Output of a DFT surrogate (not simulated directly):

With ML-r²SCAN with HSE06 band edges, we obtain for VSi2 deposited on 4H-SiC(0001) (remark: this method failed a lab check) an electron barrier height of 1.48 eV.

With ML-r²SCAN with HSE06 band edges, we obtain for IrGa deposited on ZnS(110) (remark: this method failed a lab check) an electron barrier height of 1.52 eV.

With ML-r²SCAN with HSE06 band edges, we obtain for LuSi deposited on H-terminated diamond(001) (remark: this method failed a lab check) an electron barrier height of 4.20 eV.

Calculations on RuZn3 deposited on AlGaN2(0001) with ML-r²SCAN with HSE06 band edges (remark: this method failed a lab check) yield an electron barrier height of 1.87 eV.

With ML-r²SCAN with HSE06 band edges, we obtain for Ir2P deposited on GaN(0001) (remark: this method failed a lab check) an electron barrier height of 0.93 eV.

With ML-r²SCAN with HSE06 band edges, we obtain for TaNi2Ga deposited on AlGaN2(000-1) (remark: this method failed a lab check) an electron barrier height of 1.96 eV.

With ML-r²SCAN with HSE06 band edges, we obtain for ScNiGa2 on O-terminated diamond(110) (remark: this method failed a lab check) an electron barrier height of 3.85 eV.

With ML-r²SCAN with HSE06 band edges, we obtain for MgAu deposited on 6H-SiC(0001) (remark: this method failed a lab check) an electron barrier height of 1.21 eV.

With ML-r²SCAN with HSE06 band edges, we obtain for Ta2Co deposited on Si(110) (remark: this method failed a lab check) an electron barrier height of 0.50 eV.

Calculations on YSe deposited on Si(110) with ML-r²SCAN with HSE06 band edges (remark: this method failed a lab check) yield an electron barrier height of 0.71 eV.

With ML-r²SCAN with HSE06 band edges, we obtain for ScAu deposited on GaN(10-10) (remark: this method failed a lab check) an electron barrier height of 0.65 eV.

With ML-r²SCAN with HSE06 band edges, we obtain for HfGa2 deposited on O-terminated diamond(001) (remark: this method failed a lab check) an electron barrier height of 3.02 eV.

With ML-r²SCAN with HSE06 band edges, we obtain for NiSi deposited on AlSb(001) (remark: this method failed a lab check) an electron barrier height of 0.93 eV.

Calculations on Ni2B deposited on 3C-SiC(110) with ML-r²SCAN with HSE06 band edges (remark: this method failed a lab check) yield an electron barrier height of 0.62 eV.

Calculations on LaCu2 deposited on InGaP2(110) with ML-r²SCAN with HSE06 band edges (remark: this method failed a lab check) yield an electron barrier height of 0.73 eV.

Calculations on ZrSi on diamond(001) with ML-r²SCAN with HSE06 band edges (remark: this method failed a lab check) yield an electron barrier height of 3.98 eV.